# Surrogate-model predictions for known or invented materials (not calculations)

tetragonal GdY2O4Cl(001) (P4/mmm), from the bulk band edges by ML-DFT-r2SCAN => VBM depth below vacuum 7.14 eV